crystal, theory, remark, work of separation [J/m²]
Pb2ZrTiO6 (110) (I4mm) [perovskite (100)]/La2SiO5 (010) (P2_1/c) interface, ML-r2SCAN+rVV10, this method failed a lab check, 1.44